Neural-network predictions for real and hypothetical materials:

Calculations on AlAsO4 (space group I-4, #82) with ML-DFT (r2SCAN) (remark: without LO-TO splitting) yield a highest-frequency Γ mode without LO–TO splitting of 976 cm-1.

With ML-MS2, we obtain for Rh2SbY2 (space group Immm, #71) a formation energy from the elements of -0.95 eV/atom.

With ML-DFT (r2SCAN), we obtain for a Fe3Be electrode on amorphous Al2O3 (remark: a learned potential made the glass; this method failed a lab check) a metal gate effective work function of 4.22 eV.

With ML-r2SCAN+rVV10 with HSE06 band edges, we obtain for TiAl(101) on BeAl2O4(100) (olivine structure) an n-type barrier height of 4.45 eV.

Calculations on Cd2CuO3 (space group C2/c, #15) with ML-r2SCAN+U yield a hole effective mass m_h* of 1.81 m_e.

Calculations on BaSe4ThTl2 (space group P2/m, #10) with ML-r2SCAN+rVV10 yield a formation energy from the elements of -1.53 eV/atom.

With ML-DFT (r2SCAN), we obtain for Cs2HIO2Rb2 (space group P4mm, #99) a modulus of elasticity in shear of 6.8 GPa.

Calculations on Nb2RuZr (space group Immm, #71) with ML-DFT (r2SCAN) yield an incompressibility of 184 GPa.

With ML-DD-r2SCANH with spin-orbit coupling, we obtain for ZrMo2O8 (space group P213) an estimated band gap of 6.12 eV.

With ML-DFT (r2SCAN), we obtain for Cu3HfO5 (space group P1) an incompressibility of 142 GPa.

Calculations on the Y3Ge5(010)/SnSb2Te4(0001) interface with ML-r2SCAN+rVV10 with HSE06 band edges (remark: this method failed a lab check) yield an n-type barrier height of -0.19 eV.

Calculations on Y3Ta9As5 (space group Cm) with ML-r2SCAN+rVV10 yield an estimated band gap of 0.00 eV.

With ML-DFT (r2SCAN), we obtain for a neutral holmium monovacancy in HoPt (space group Cmcm, #63) (Ho-rich conditions) a defect formation enthalpy ΔH_f of 4.13 eV.

Calculations on Ac2CaO4 (space group I4/mmm, #139) with ML-DFT (r2SCAN) yield a hole effective mass m_h* of 1.56 m_e.

Calculations on non-crystalline silicon aluminum oxynitride (Si0.94Al0.06O1.408N0.374) with ML-hybrid DFT (HSE06) (remark: a learned potential made the glass) yield an estimated band gap E_g including band-tail states of 5.01 eV.

With ML-DFT (r2SCAN), we obtain for Co4SiTi(13-1) (space group C2/m, #12) a WF of 4.58 eV.

Calculations on non-crystalline Se0.56Ga0.31As0.13 with ML-r2SCAN+rVV10 (remark: a learned potential made the glass) yield a density (d) of 4.68 g/cc.

Calculations on BL Ta3I8 with ML-r2SCAN+rVV10 (remark: this method failed a lab check) yield an interlayer separation energy of 0.251 J m⁻².

Calculations on non-crystalline Co0.56Si0.44 with ML-DFT (r2SCAN) (remark: a learned potential made the glass) yield a density (d) of 6.86 g/cc.

With ML-DFT (r2SCAN), we obtain for Au2Mg3Y2 (space group C2/m, #12) a ħω_p of 3.94 eV.

Calculations on Sr4CaMgIn4O12 (space group I-4m2) with ML-DFT (r2SCAN) yield a hole effective mass m_h* of 1.47 m_e.

With ML-DFT (r2SCAN), we obtain for Lu3O6Ti(0001) (space group R-3, #148) a surface energy γ of 1.35 J m⁻².

Calculations on AgO9Ra3Ta2 (space group C2/m, #12) with ML-DFT (r2SCAN) yield a CBM effective mass of 1.95 m_e.

Calculations on Ba2HoInS5 (space group Cmc2_1, #36) with ML-hybrid DFT (HSE06) yield a high-frequency dielectric constant of 5.14.